Estimates, from a fitted model

For each compound: ML-estimated Debye temperature Θ_D [kelvin]; ML-estimated volume per atom V₀ [Å³/atom]; ML-estimated bulk modulus [GPa]; ML-estimated enthalpy of formation ΔH_f [eV/atom]; ML-estimated shear modulus [gigapascals]
Pd2InS = 196 17.22 102 -0.58 30.4
WSn2 = 297 20.4 127 0.10 74
FeNb2N = 434 12.93 237 -0.65 110
V3O = 519 11.50 220 -1.10 93
Au5Ti3 = 265 16.74 158 -0.42 57
NbFe2Pd = 374 13.81 198 -0.17 79
Hf3.97Si1.03P (P4/mcc, #124) = 324 18.19 152 -0.97 99
NiFe7 = 425 11.92 147 -0.01 68